Surrogate-model predictions

Cmcm ScSi(010) grown on Fd-3m NdMg2(111) was studied in ML-estimated r2SCAN+rVV10, where its interfacial work of separation equals 1.8 J/m2.